Surrogate-model predictions for real and hypothetical materials (not first-principles results):

| compound | symmetry | case | method | directionally averaged tensile surface stress [N/m] |
|---|---|---|---|---|
| TiZn2 | I41/amd | (112) surface | ML-r2SCAN | 1.48 |
| Sc<sub>2</sub>NiBi(001) surface | Pnma | - | ML-r2SCAN+rVV10 | 0.52 |
| YFeSi(100) surface | Pnma | - | ML-r2SCAN | 1.53 |
| C12H12GaIN8Pb | P-1 | (010) surface | ML-r2SCAN+rVV10 | 0.00 |
| Ac<sub>2</sub>VO<sub>5</sub>(20-1) surface | C2/c | - | ML-r2SCAN+U | 0.68 |
| SrCaGa2N2 | P4mm | (100) surface | ML-r2SCAN | 0.41 |
| CsNa<sub>2</sub>Pb<sub>2</sub>Br<sub>7</sub>(001) surface | I4/mmm | - | ML-r2SCAN+rVV10 | 0.02 |
| Ag<sub>2</sub>TiF<sub>6</sub>(110) surface | P4<sub>2</sub>/mnm | - | ML-r2SCAN | 0.28 |
| Li2ZnSnS4 | I-42m | (101) surface | ML-r2SCAN | -0.04 |
| GdCoO<sub>3</sub>(100) surface | Pnma | - | ML-r2SCAN | 0.42 |
| RhP | Pnma | (001) surface | ML-r2SCAN | 1.74 |
| NiRh | Pmma | (100) surface | ML-r2SCAN | 2.22 |
| Al2CdSiS4 | I-42m | (101) surface | ML-r2SCAN+rVV10 | 0.42 |
| Cs3Ta2Br9 | P63/mmc | (10-10) surface | ML-r2SCAN+rVV10 | -0.02 |
| Er<sub>3</sub>Np<sub>2</sub>Co<sub>4</sub>Au<sub>3</sub>(001) surface | Immm | - | ML-r2SCAN | 0.94 |
| YWN<sub>3</sub>(110) surface | C2/c | - | ML-r2SCAN | 1.37 |